CaNi2ScSi2 (space group Amm2) by ML-DFT (r2SCAN) => estimated bandgap 0.00 eV
SrHfPd2 (space group P4/mmm) by ML-r²SCAN+rVV10 => estimated bandgap 0.00 eV
BaSr2InC (space group P4/mmm) by ML-r²SCAN+rVV10 => estimated bandgap 0.00 eV
ScTiTl (space group P4/nmm) by ML-DFT (r2SCAN) => estimated bandgap 0.00 eV